Machine-learning estimates, not calculations

Compound; Theory; Remark; Work of separation [J/m²]
bcc Nb(100)/orthorhombic MgGeN2(100) interface; ML-predicted r2SCAN+rVV10; this method failed a lab check: work of separation; 2.9
Pd(111) on MgB-ended MgB2(10−14) (aluminium diboride structure); ML-predicted r2SCAN+rVV10; this method has passed no lab check, and failed one on pairs that react; 3.6
tetragonal ZrSiS(001)/rhombohedral Y2C(10-14) interface; ML-predicted r2SCAN+rVV10; -; 1.7
tetragonal Nb4O5(100)/trigonal AgScSe2(0001) interface; ML-predicted r2SCAN+rVV10; this method failed a lab check: work of separation; 2